1. orthorhombic Mg2SeTe(112) (Cccm), from the bulk band edges: ML-r2SCAN+rVV10 ionization potential 5.77 eV
2. tetragonal AsK2Mg2Sb(210) (P4mm), from the bulk band edges: ML-r2SCAN+rVV10 ionization potential 3.47 eV